# Estimates from a network trained on simulations

We ran ML-DFT (r2SCAN) on CsFH<sub>3</sub>O<sub>4</sub>P (#61) and found that its static relative permittivity is 5.55.
When C<sub>9</sub>H<sub>13</sub>NO<sub>4</sub> (#9) is calculated with ML-r²SCAN+U and HSE06, the static relative permittivity is 3.86.
We ran ML-r²SCANh on Cd<sub>12</sub>Cu<sub>3</sub>NiO<sub>20</sub>Zn<sub>4</sub> (#4) and found that its static relative permittivity is 12.2.
We ran ML-DFT (r2SCAN) on BaCl<sub>6</sub>Mg<sub>2</sub> (#162) and found that its static relative permittivity is 6.8.